However they are worded, all statements below give machine-learned estimates of the named method's results, not calculations or measurements. Some random noise has been added.

When the In_Ga–Hf_Ga pair in beta-gallium oxide (C2/m, monoclinic) is treated with estimated HSE06, the Eb for neutral defects (positive if bound) is 0.5 eV.
Checked the estimated r²SCAN work of separation (relaxed, with the impurity staying on whichever surface gives the lower energy) for the TiAl(101)/Hf-terminated SrHfO3(101) junction incorporating oxygen at a dose of 1.3e15 cm^-2 (remark: not checked against measurements) and got 1.33 J m-2.
Our estimated r²SCAN estimate of the best-site segregation energy for the Zn_Si substitutional defect at the buried interface of TaC-covered SiGe(110) (remark: an idealized interface) is -0.5 eV.
The estimated r²SCAN data give the interface segregation energy (referenced to the dopant inside the semiconductor, negative if the best interface site attracts it) for one zinc atom in an interstitial position at an interface site in the a-Al0.6Ti0.4O1.7/Si(001) stack (remark: an idealized interface; a learned potential made the glass) as -1.2 eV.
The short answer is that the estimated r²SCAN dopant segregation energy (best interface site relative to the semiconductor interior, negative if the interface is preferred) for gallium on a host lattice site at the junction of Cr3Si and Si(110) (remark: an idealized interface) is -1.03 eV.
The estimated HSE06 functional places the binding energy (positive if they attract) (between neutral defects) for a Nb dopant on a Sc site next to a Ga dopant on a Sc site (Nb_Sc–Ga_Sc) in C-type Sc2O3 at 0.6 eV.
Q: What is the estimated HSE06 Eb (neutral defects, positive means attraction) for a complex of a scandium substitutional on silicon and a palladium substitutional on germanium (ScSi–PdGe) in zinc-blende SiGe (an ordered alloy)? A: 1.6 eV.
For a system consisting of a Fᵢ-W_Si pair in zinc-blende Si₀.₅Ge₀.₅ (F4̄3m, No. 216, an ordered alloy), the estimated HSE06 E_b for neutral defects (positive = bound) is about 1.5 eV.
Modelling Cu(111) on MoO2(010) with an amount of oxygen equivalent to 0.92 ML where the two meet (remark: this method has passed no lab check, and failed one on pairs that react) with estimated r2SCAN+rVV10, one finds that the work of separation is about 2.34 J m-2.
If you need the interfacial segregation energy for one beryllium atom in place of a host Si atom at the boundary between Si(001) and a film of ScNi (relaxed from COD 1523178) (remark: an idealized interface), estimated r²SCAN gives about -2.2 eV.
The estimated r²SCAN prediction for the relaxed work of separation of the TiN(001)/BaO-terminated BaTiO3(001) boundary decorated with hydrogen at 0.44 monolayer coverage (remark: not checked against measurements) is 0.1 J m-2.
System: the V_Te-Zn_i associate in cubic CdTe; functional: estimated HSE06; binding energy (positive if they attract) (between neutral defects): 1.8 eV.
Going by estimated HSE06, the trap binding energy (last interstitial only, all species neutral, positive if trapped) for an interstitial tungsten atom attached to a vacancy with four Zn on neighbouring lattice sites in diamond-cubic Ge (Fd-3m) should be 2.4 eV.
[estimated HSE06] The complex binding energy for neutral pair from neutral constituents (positive means attraction) for a defect pair of interstitial Ru and Pd incorporated on the Y sublattice (Ru_i–Pd_Y) in cubic yttrium sesquioxide (Ia-3) is about 2.9 eV.
Q: What is the estimated HSE06 association energy for neutral pair from neutral constituents (positive = bound) for a defect pair of the chlorine interstitial and the vanadium interstitial in zinc-blende BN? A: 4.92 eV.
With exchange and correlation described by estimated r²SCAN, the interfacial dopant segregation energy for the a-Y2O3/Si(001) heterointerface hosting the tin-on-Si substitution (remark: an idealized interface; a learned potential made the glass) is 0.1 eV.
